Estimated by a model fitted to DFT

Pm3̄m BaNbO₃(110)/Pm3̄m NbIr₃(100) stack; ML-estimated r2SCAN+rVV10; work of separation: 2.44 J/m^2